Surrogate-model predictions for known or invented materials (not calculations).

* glassy As42Se25Ge18S15: an ML model of a learned potential mass density ρm 4.06 g/cc